Machine-learning estimates, not calculations

Formula	System	Functional	Rate-limiting migration barrier [eV]
Y3Al5O12	interstitial Nb atoms carrying total charge +2, garnet	ML-r2SCAN	1.31